Machine-learning estimates, not calculations

At the estimated HSE06 level, B occupying one Hf site in the first coordination shell of Sn substituting for Hf in m-HfO2 (remark: shallow levels aren't counted) shows a +1/0 thermodynamic level (from VBM) of 0.72 eV.

At the ML-predicted HSE06 level, a F_i interstitial beside Cr in place of one Ge atom in α-Ge shows a stabilization energy of the pair in Cr_Ge(0) + F_i(+1) → Cr_Ge–F_i(+1) of 0.47 eV.

According to estimated HSE06, one Li atom in an interstitial position directly beside the V_Ga defect in α-GaN (remark: shallow levels aren't counted) has a thermodynamic +1/0 level above the valence band of 0.67 eV.

According to ML-HSE06, a cadmium atom occupying a silicon site next to zirconium replacing a silicon atom in β-Si3N4 (remark: shallow levels aren't counted) has a transition level above valence band (-1/-2) of 1.71 eV.

According to ML-HSE06, the Ag_Si-Li_i complex in silicon has a binding energy of the pair in charge state -2 of 1.22 eV.

At the ML-HSE06 level, interstitial H next to interstitial vanadium (V, which isn't a vacancy) in rutile SnO2 (P42/mnm) (remark: shallow levels aren't counted) shows a transition level above valence band (+2/+1) of 2.34 eV.

According to surrogate HSE06, La on Si's site next to interstitial N in 4H-SiC (remark: shallow levels aren't counted) has a thermodynamic +1/0 level above the valence band of 0.81 eV.

According to estimated HSE06, substitutional tin on the aluminum sublattice paired with zinc substituting for aluminum in wurtzite AlN (P63mc) has a binding energy with the Fermi level at the conduction band's bottom of -0.31 eV.

According to ML-HSE06, H at an interstitial site paired with Nb substituting for Cu at nearest-neighbour distance in cuprite Cu2O has a binding energy (positive if they attract) (Fermi level at the valence band's top) of -0.52 eV.

According to estimated r2SCAN, B migration by the interstitial mechanism in WSe2 (P63/mmc) (bulk 2H, charge +1) has a hopping barrier for long-range diffusion of 1.04 eV.

According to ML-hybrid DFT (HSE06), interstitial F next to interstitial vanadium (V, which isn't a vacancy) in zinc-blende GaP (F-43m) (remark: shallow levels aren't counted) has a (0/−) CTL above the VBM of 2.09 eV.

At the ML-predicted HSE06 level, the Be_Cd-Ni_i complex in zinc-blende CdTe (F-43m) shows a binding energy (positive if they attract) (Be_Cd(0) + Ni_i(+2) → Be_Cd–Ni_i(+2)) of 0.08 eV.

According to ML-estimated HSE06, the nearest-neighbour configuration of a single Sr atom replacing Zr and interstitial Fe in monoclinic ZrO2 (P21/c) has a defect-pair binding energy for Sr_Zr(-2) + Fe_i(0) → Sr_Zr–Fe_i(-2) of 0.33 eV.

At the surrogate HSE06 level, the first-neighbour pair formed by N occupying one O site and the K_i defect in wurtzite ZnO (P63mc) shows a binding energy (positive if they attract) (N_O(0) + K_i(+1) → N_O–K_i(+1)) of 0.14 eV.

At the estimated HSE06 level, a single Mo atom replacing Ga immediately neighbouring the O vacancy in β-Ga2O3 (remark: shallow levels aren't counted) shows a transition level below conduction band (+2/+1) of 1.84 eV.

According to estimated HSE06, an Ag atom occupying a La site next to In at a La site in hexagonal La2O3 (P-3m1) has a binding energy (positive if they attract) (Ag_La(0) + In_La(0) → Ag_La–In_La(0)) of 0.41 eV.

According to surrogate HSE06, a Co_i interstitial beside zinc at a titanium site in rutile TiO2 (remark: shallow levels aren't counted) has a +4/+3 charge-state transition energy above the VBM of 0.05 eV.

According to ML-estimated HSE06, interstitial O immediately neighbouring Al at a site normally held by Si in alpha-quartz SiO2 (P3221) (remark: shallow levels aren't counted) has a transition level for -1/-3 relative to the VBM of 5.19 eV.

At the estimated HSE06 level, diffusing Pd interstitials carrying total charge +2 in diamond shows a migration barrier of 3.24 eV.

According to estimated HSE06, the P_Ga-W_Ga complex in zinc-blende GaAs has a binding energy (positive if they attract) (P_Ga(0) + W_Ga(-1) → P_Ga–W_Ga(-1)) of 0.44 eV.

According to ML-estimated r2SCAN, interstitially diffusing Nb, q = +5 in garnet Y3Al5O12 has an activation energy for migration of 1.72 eV.

According to surrogate HSE06, Li on the In sublattice as a nearest neighbour of Al occupying one In site in In0.5Ga0.5As, with In and Ga in alternate (001) planes (the real alloy is mostly random) (remark: shallow levels aren't counted) has a transition level above valence band (-1/-2) of 0.24 eV.

According to surrogate HSE06, a complex of interstitial F and Li occupying one Zn site at nearest-neighbour separation in cubic ZnTe (remark: shallow levels aren't counted) has a location of ε(-1/-2) above the valence band edge of 0.67 eV.

At the surrogate r2SCAN level, diffusing C interstitials carrying total charge 0 in Al2O3 (R-3c) (corundum) shows a rate-limiting migration barrier of 2.67 eV.

At the ML-estimated HSE06 level, interstitial Be diffusion in LiTaO3 (R3c) (rhombohedral, charge +2) shows a migration barrier of 1.02 eV.

According to ML-predicted HSE06, a single Mn interstitial as a nearest neighbour of Al on the Y sublattice in bixbyite Y2O3 (remark: shallow levels aren't counted) has a +4/+3 ionization level above the VBM of 0.69 eV.

According to estimated HSE06, the interstitial Fe atom carrying total charge +2 in SnO (tetragonal) has a long-range migration barrier of 0.63 eV.

According to ML-estimated HSE06, Li on the Si sublattice paired with a vacancy on the Si sublattice at nearest-neighbour distance in Si2N2O (Cmc21) has a stabilization energy of the pair in Li_Si(-2) + v_Si(0) → Li_Si–v_Si(-2) of 1.89 eV.

At the ML-predicted HSE06 level, a nearest-neighbor pair of substitutional cadmium on the tungsten sublattice and barium replacing a tungsten atom in 2H-WS2 (P63/mmc) shows a binding energy associated with Ba_W(-1) + Cd_W(-1) → Ba_W–Cd_W(-2) of 0.91 eV.

At the ML-HSE06 level, a complex of the Ga-on-Zn substitution and the Na-on-Zn substitution at nearest-neighbour separation in InGaZnO4 (P2/m) (an ordered alloy) shows a binding energy (positive if they attract) (Ga_Zn(+1) + Na_Zn(-1) → Ga_Zn–Na_Zn(0)) of 0.45 eV.

At the estimated HSE06 level, an interstitial N atom paired with B substituting for Mg at nearest-neighbour distance in rock-salt MgO shows a binding energy in the neutral charge state of 5.24 eV.

According to surrogate r2SCAN, Co(i) with charge +1 in bulk hexagonal BN has a rate-limiting migration barrier of 0.15 eV.